Compound, Symmetry, Theory, Result
CaSnO3, I41/a, ML-r²SCAN, me*[001] 0.37 m_0
Y2Co2Ag, Cmmm, ML-r²SCAN, imaginary part of the interband dielectric function at 2 eV 19.0
monoclinic Mo2AgNaRb2S8, P2_1/m, ML-r2SCAN+rVV10, energy of the next conduction band above the lowest one 0.01 eV
YPt2Cu2, I4/mmm, ML-r²SCAN, VLT (10 nm film) 24.9 %